Surrogate-model predictions

## film of PrH₂ (111) on TaP (001)
estimated r²SCAN+rVV10 results
work of separation: 2.89 J/m²